# Surrogate-model predictions for possibly hypothetical materials (not first-principles results)

ZnSiAs2 in I-42d, N on Si's site by ML-DD-RSH-CAM (remark: further charges may be stable) → transition level ε(0/1-) measured from the VBM 0.90 eV
SiPCl in P63, Cl on Si's site by ML-r2SCAN with HSE06 band edges (remark: further charges may be stable) → transition level ε(0/1-) measured from the VBM 1.83 eV
AlICl6 in P21, Mg on Al's site by ML-r2SCAN+rVV10 with HSE06 band edges (remark: further charges may be stable) → transition level ε(0/1-) measured from the VBM 1.55 eV
ScSnF<sub>7</sub> in #4, Sc vacancy by ML-r2SCAN+rVV10 with HSE06 band edges (remark: further charges may be stable) → transition level ε(0/1-) measured from the VBM 2.57 eV
Al2O3 in Pna21, Mg on Al's site by ML-r2SCAN with HSE06 band edges (remark: further charges may be stable) → transition level ε(0/1-) measured from the VBM 1.81 eV
MgGa<sub>4</sub>Se<sub>7</sub> in #44, Cr on the Mg site by ML-hybrid DFT (HSE06) (remark: further charges may be stable) → transition level ε(0/1-) measured from the VBM 1.48 eV
MgZnSe2 in Pna21, Ni on Mg's site by ML-hybrid DFT (HSE06) (remark: further charges may be stable) → transition level ε(0/1-) measured from the VBM 2.19 eV
SrWO<sub>4</sub>·H<sub>2</sub>O in #15, H vacancy by ML-hybrid DFT (HSE06) (remark: further charges may be stable) → transition level ε(0/1-) measured from the VBM 2.13 eV